Surrogate-model predictions

formula	space group	system	method	result
bulk 2H-WS2	-	tantalum on the tungsten site next to zirconium substituting for tungsten	estimated HSE06	complex binding energy, Ta_W(-1) + Zr_W(-2) → Ta_W–Zr_W(-3) -1.12 eV
hexagonal GaN	-	complex of a Na_Ga substitution and a Sc atom occupying a Ga site	estimated HSE06	pair binding energy (Na_Ga(-1) + Sc_Ga(0) → Na_Ga–Sc_Ga(-1)) 0.05 eV
wurtzite BeO	P63mc	F_O-Mg_Be pair	surrogate HSE06	association energy for F_O(+1) + Mg_Be(0) → F_O–Mg_Be(+1) 0.35 eV
zinc-blende InP	F-43m	B substituting for In paired with a Ga_P substitution	ML-HSE06	pair binding energy for a Fermi level at mid-gap 0.68 eV
zinc-blende BAs	-	single Sr atom replacing B and C at a site normally held by As on neighbouring sites	ML-HSE06	binding energy of the complex formed via C_As(-1) + Sr_B(+1) → C_As–Sr_B(0) 1.64 eV
cubic BN	-	Cu_i interstitial beside Si on the N site	ML-HSE06	E_B (neutral) 4.49 eV
theta-Al2O3	-	Zn on the Al sublattice adjacent to Hf occupying one Al site	estimated HSE06	defect-pair binding energy for Hf_Al(-1) + Zn_Al(-1) → Hf_Al–Zn_Al(-2) -0.16 eV
beta-Ga2O3	C2/m	nearest-neighbor pair of a Ga atom at an interstitial site and substitutional P on the Ga sublattice	surrogate HSE06	binding energy in the neutral charge state 1.63 eV
hexagonal La2O3	-	Cl at an O site paired with a C interstitial	surrogate HSE06	complex binding energy for total charge -3 0.49 eV
monoclinic ZrO2	-	Li on Zr's site next to Sr on Zr's site	ML-HSE06	E_B (neutral) 1.6 eV
rhombohedral LaAlO3	R-3c	Ga on O's site next to interstitial Na	estimated HSE06	binding energy of the pair in charge state +4 -0.11 eV
litharge-type SnO	-	Mg on Sn's site next to Zr on Sn's site	ML-predicted HSE06	charge-neutral pair binding energy 0.08 eV
diamond cubic Si	Fd-3m	Cr_i-Ni_i complex	estimated HSE06	binding energy (positive if they attract) (between neutral defects) 0.3 eV
β-Si3N4	P63/m	C at an interstitial site with Ge on the Si sublattice as its nearest neighbour	surrogate HSE06	binding energy (positive if they attract) (Fermi level at the conduction band's bottom) -1.26 eV
4H-SiC	-	C_i-Li_i pair	estimated HSE06	complex binding energy with E_F at mid-gap 1.03 eV
diamond-cubic Ge	Fd-3m	complex of a N_Ge substitution and ruthenium substituting for germanium	surrogate HSE06	complex binding energy, N_Ge(-1) + Ru_Ge(0) → N_Ge–Ru_Ge(-1) 1.39 eV
zinc-blende ZnS	-	chlorine in place of one sulfur atom next to a C_i interstitial	estimated HSE06	binding energy (positive if they attract) (Cl_S(+1) + C_i(-2) → Cl_S–C_i(-1)) 1.59 eV
wurtzite AlN	P63mc	interstitial Fe in the first coordination shell of the Sn_Al substitutional defect	ML-estimated HSE06	binding energy (positive if they attract) (Sn_Al(-1) + Fe_i(0) → Sn_Al–Fe_i(-1)) 0.75 eV
bulk 2H-MoS2	-	nearest-neighbor pair of a Ni interstitial and substitutional Se on the S sublattice	surrogate HSE06	binding energy for E_F pinned at the valence band's top -0.08 eV
bixbyite In2O3	Ia-3	nearest-neighbor pair of tungsten on the indium site and substitutional boron on the indium sublattice	ML-HSE06	pair binding energy (B_In(0) + W_In(+3) → B_In–W_In(+3)) 0.6 eV
α-quartz GeO2	P3121	1NN complex of a single O atom replacing Ge with an interstitial Fe atom	ML-HSE06	binding energy when E_F lies at mid-gap 2.38 eV
zinc-blende GaAs	-	vacancy of As next to interstitial Fe	ML-predicted HSE06	binding energy associated with v_As(-1) + Fe_i(+1) → v_As–Fe_i(0) 1.44 eV
fluorite CaF2	-	C on F's site next to Sn on Ca's site	surrogate HSE06	binding energy of the complex formed via C_F(-2) + Sn_Ca(0) → C_F–Sn_Ca(-2) 1.88 eV
diamond	-	B on C's site next to a vacancy of C	ML-estimated HSE06	reaction energy gain for B_C(-1) + v_C(-1) → B_C–v_C(-2) 1.28 eV
zinc-blende AlAs	-	Sr substituting for Al in the first coordination shell of the Cl_i defect	ML-estimated HSE06	binding energy (positive if they attract) (Sr_Al(0) + Cl_i(+1) → Sr_Al–Cl_i(+1)) 0.61 eV
HfZrO4	Pc	Be_i interstitial beside In on the Hf site, an ordered alloy	ML-HSE06	pair binding energy (In_Hf(-1) + Be_i(-2) → In_Hf–Be_i(-3)) 0.12 eV
Si2N2O	Cmc21	C on O's site next to interstitial Cu	estimated HSE06	binding energy of the complex formed via C_O(+1) + Cu_i(+1) → C_O–Cu_i(+2) 0.36 eV
HfSiO4	I41/amd	scandium atom occupying a silicon site paired with an yttrium atom occupying a hafnium site	estimated HSE06	pair binding energy for a Fermi level at the valence band's top 0.5 eV
2H-WSe2	P63/mmc	1NN complex of Sr occupying one W site with a single Fe atom replacing W	estimated HSE06	binding energy at E_F = the valence band's top 0.58 eV
monoclinic HfO2	P21/c	nearest-neighbour pair of Hf at a site normally held by O and In on the Hf sublattice	ML-predicted HSE06	fixed-charge binding energy for Hf_O(+2) + In_Hf(-1) → Hf_O–In_Hf(+1) 1.57 eV
In0.5Ga0.5As, with In and Ga in alternate (001) planes (the real alloy is mostly random)	-	Hf at a site normally held by In adjacent to substitutional Nb on the Ga site	surrogate HSE06	stabilization energy of the pair in Hf_In(+1) + Nb_Ga(0) → Hf_In–Nb_Ga(+1) 0.11 eV
sphalerite-type CdTe	-	Ca on Cd's site next to interstitial H	estimated HSE06	pair binding energy for a Fermi level at the valence band's top 0.21 eV